Surrogate-model predictions for real and hypothetical materials (not first-principles results).

Compound, Method, Remark, Result
La0.5Bi0.5LuO3/NaSbO3 on SrTiO3(001), an ML model of a dielectric-dependent hybrid+SOC, this method failed a lab check, valence-band edge of La₀.₅Bi₀.₅LuO₃ above that of NaSbO₃ 1.9 eV
"ZnTe₀.₃₁₂₅S₀.₆₈₇₅/Al₀.₃₇₅In₀.₆₂₅P heterojunction, strained to ZnSe (001)", ML-HSE06+SOC, this method failed a lab check, valence-band edge of ZnS₀.₆₈₇₅Te₀.₃₁₂₅ above that of In₀.₆₂₅Al₀.₃₇₅P 0.1 eV